Estimates, from a fitted model

Columns: ML-estimated fundamental gap [eV]; ML-estimated highest zone-centre phonon frequency [cm⁻¹]; ML-estimated enthalpy of formation [eV/atom]
Ho0.1Ne0.9 | 11.1 974 -1.34
Cr1.8In0.2O3 | 3.0 687 -2.30
Sc0.15Al1.85SiO5 | 8.2 1067 -3.40
C4OBr4 | 2.6 1712 -0.05
IF | 2.2 415 -0.87
Y2Eu2K2Ge2S11 | 1.8 422 -1.65
Li3SeBrO4 | 5.2 911 -1.66
Mn0.2SeGe0.8 | 1.2 230 -0.38
Cu3VLiS4 | 1.7 487 -0.77
CuGdSnTe3 | 0.55 168 -0.78
Ba1.812H2.618Br0.4I0.6 | 3.1 930 -1.15
NbNaC2O7 | 3.9 1532 -2.04
P21/c Sr2Sb2Te3O2 | 1.2 546 -1.48
Na2.9S0.1Sb | 1.1 218 -0.56
In0.2P1.8Se3 | 2.0 464 -0.19
KGdMgSe3 | 3.1 252 -1.79
C4H19Cs19Hg7N4S19 | 2.6 2108 -0.65
EuZr6N9 | 1.5 727 -1.76
CsCuI3 | 1.5 164 -0.89
Fm-3m Cl6K2Pb | 2.9 291 -1.51
TiSe0.25S1.75 | 0.45 374 -1.41
CsGd2CuSe4 | 1.6 206 -1.72
Ag2ZrS2O6F2 | 3.5 1049 -1.82
MoPr3O6Cl3 | 3.0 787 -3.03
Er0.5Gd0.5FeO3 | 2.0 666 -2.84
In0.8Ga0.2N | 1.3 651 -0.20
AgW2InH4Se10 | 1.6 1381 -0.28
I-42d Zn0.01Cd0.99SnSb2 | 0.10 194 -0.05
Ba0.3Mg0.7S | 3.9 355 -1.92
TlPr2CsS4 | 2.5 265 -1.87
C2/c Zn2Li2S3 | 3.7 421 -1.23
SiAu4C4 | 1.6 1510 0.47